Surrogate-model predictions for possibly hypothetical materials (not calculations):

We ran ML-r2SCAN on TiAl2 (space group Fddd) and found that its intraband plasma frequency is 3.51 eV.